Estimates, from a fitted model

For each compound: ML-estimated Debye temperature [K]; ML-estimated formation enthalpy [eV/atom]; ML-estimated highest optical mode frequency [wavenumbers]; ML-estimated point of fusion [kelvin]; ML-estimated thermal conductivity [W/(m K)]
PrGe5Ni6Co: 357, -0.47, 310, 1400, 12
Ti0.798La0.134Zr0.134Al0.934: 461, -0.42, 370, 1800, 13
V6BiS6: 353, -1.01, 400, 1700, 2.6
Al4PrRu: 387, -0.58, 380, 1600, 10
YbPd2As2: 226, -0.85, 260, 1500, 18
Ca5In4Bi5: 160, -0.61, 180, 1000, 11
Ni2CO4: 576, -1.42, 1400, 1600, 5.8
Na3Zn2AsO6: 374, -1.88, 810, 1300, 2.4
Ti0.12Ta0.68CoP: 451, -0.80, 480, 1800, 4.2
VGeCo: 460, -0.35, 330, 1500, 9
LaAgSe2: 215, -1.49, 170, 1500, 0.9
PPd: 295, -0.49, 420, 1200, 18
Cu3As2: 270, -0.06, 260, 1000, 13
La0.06Gd0.94: 173, -0.08, 120, 1500, 6.4
NaSrF3 (Pm-3m): 391, -3.69, 380, 1300, 2.8
Nb0.8CoSb0.99As0.01: 381, -0.37, 290, 1600, 6.1
Sn0.98Te0.02Br4: 106, -0.75, 260, 350, 0.70
YAl4VNi2: 486, -0.54, 400, 1600, 21
SrP3Au: 270, -0.63, 410, 1200, 2.1
Tm0.4Y0.6Os2: 272, -0.28, 270, 2600, 10
BaGa2Te4: 167, -0.92, 230, 1200, 1.1
SrZn2GeSe4: 237, -1.00, 250, 1200, 0.79
Y2Mg7Cr12: 386, 0.04, 340, 1300, 6.3
NiB4: 891, -0.13, 1000, 1700, 41
AsBaLiS4: 231, -1.19, 480, 1100, 1.4
NaLi2MnP3O11: 520, -2.45, 1200, 1100, 2.5
Cr0.8W0.2: 517, 0.06, 330, 2200, 51
ZnRu4Cu3O12: 480, -1.10, 660, 1400, 6.4
DyFeSb2: 242, -0.61, 210, 1500, 8
CsMg2O3: 404, -2.50, 630, 1800, 3.8
SrAlSb: 255, -0.67, 310, 1400, 2.8
SrAl0.97Ga0.03Sn: 232, -0.52, 320, 1300, 7.4